Estimates for ideal, clean interfaces

Calculations on P6/mmm NdGa2(0001) on P42/mnm TaO2(110) with estimated r2SCAN+rVV10 yield an interfacial work of separation of 2.54 J m-2.

Calculations on Ce(111) on NiSi2(111) (fluorite structure) with estimated r2SCAN+rVV10 (remark: this method has passed no lab check, and failed one on pairs that react) yield an interfacial work of separation of 3.11 J m-2.